* bilayer of CuF(OH): ML-r2SCAN+rVV10 (remark: this method failed a lab check) work of separation 0.862 J m-2
* bilayer of CdAsSe<sub>3</sub>: ML-r2SCAN+rVV10 (remark: this method failed a lab check) work of separation 0.266 J m-2
* bilayer of PI<sub>3</sub>: ML-r2SCAN+rVV10 (remark: this method failed a lab check) work of separation 0.202 J m-2
* bilayer of CoNiS<sub>4</sub>: ML-r2SCAN+rVV10 (remark: this method failed a lab check) work of separation 0.791 J m-2
* bilayer of TaPdTe<sub>5</sub>: ML-r2SCAN+rVV10 (remark: this method failed a lab check) work of separation 0.351 J m-2
* bilayer of CoTe: ML-r2SCAN+rVV10 (remark: this method failed a lab check) work of separation 0.368 J m-2
* bilayer of MgIn<sub>2</sub>Se<sub>4</sub>: ML-r2SCAN+rVV10 (remark: this method failed a lab check) work of separation 0.256 J m-2
* bilayer of GeSbS: ML-r2SCAN+rVV10 (remark: this method failed a lab check) work of separation 0.284 J m-2
* bilayer of Rb<sub>2</sub>IF(H<sub>2</sub>O): ML-r2SCAN+rVV10 (remark: this method failed a lab check) work of separation 0.414 J m-2
* bilayer of GeTeSe: ML-r2SCAN+rVV10 (remark: this method failed a lab check) work of separation 0.286 J m-2
* bilayer CaI2: ML-r2SCAN+rVV10 (remark: this method failed a lab check) work of separation 0.163 J m-2
* bilayer Ni2AsTe2: ML-r2SCAN+rVV10 (remark: this method failed a lab check) work of separation 0.379 J m-2